These calculated values have been blurred a little, so none is exact

Q: What does approximate HSE06 give for one S atom in place of a host O atom paired with the Ba_Hf substitutional defect at nearest-neighbour distance in monoclinic HfO2?
A: The fixed-charge binding energy (q = -2) is 0.34 eV.

Q: What does approximate HSE06 give for substitutional Cl on the C site paired with substitutional N on the C site at nearest-neighbour distance in 4H-SiC?
A: The energy lowering upon pairing, Cl_C(-1) + N_C(+1) + e⁻ → Cl_C–N_C(-1) is 0.27 eV.

Task: estimate the approximate HSE06 result for one N atom in place of a host O atom adjacent to substitutional N on the O site in monoclinic ZrO2 (P21/c).
Answer: neutral-state association energy 1.83 eV

Task: estimate the approximate HSE06 result for substitutional Sn on the Si sublattice beside Mg in place of one Si atom in alpha-quartz SiO2.
Answer: binding energy when E_F lies at the conduction band's bottom -1.25 eV

Q: What does approximate HSE06 give for substitutional Ge on the Si sublattice next to a Cl interstitial in diamond cubic Si (Fd-3m)?
A: The pair binding energy at total charge +1 is 0.35 eV.

Task: estimate the approximate HSE06 result for the Cl_O-Li_Ga pair in monoclinic Ga2O3.
Answer: complex binding energy with E_F at mid-gap 1.91 eV

Task: estimate the approximate HSE06 result for a N atom occupying an O site next to Sn on the In site in bixbyite In2O3.
Answer: stabilization energy of the pair in N_O(-1) + Sn_In(+1) → N_O–Sn_In(0) 0.37 eV